Estimates from a network trained on simulations for known or invented materials (not first-principles results).

According to ML-r2SCAN+rVV10, melt-quenched amorphous SiLaZrBON (15.9 at.% Si, 13.3 at.% La, 6.8 at.% Zr, 1.9 at.% B, 49.7 at.% O and 12.4 at.% N) (remark: a learned potential made the glass) has a material density of 4.68 g/cm3.

At the ML-r2SCAN with HSE06 band edges level, N on O's site in KRbNa2Au4O8 in P-1 (in the growth that favours it most) (remark: further charges may be stable) shows a defect formation energy at mid-gap of 3.85 eV.

At the ML-r2SCAN+rVV10 level, melt-quenched amorphous tantalum scandium hafnium titanium oxide (Sc/(Ta+Sc+Hf+Ti) = 0.21, Hf/(Ta+Sc+Hf+Ti) = 0.19, Ti/(Ta+Sc+Hf+Ti) = 0.16) (remark: a learned potential made the glass) shows an energy of formation ΔEf of -3.35 eV/atom.

At the ML-DD-RSH-CAM level, Mo incorporated on the Tc sublattice (MoTc) in KTcO4 in #88 (remark: further charges may be stable) shows a (0/-) acceptor level above the valence band of 4.14 eV.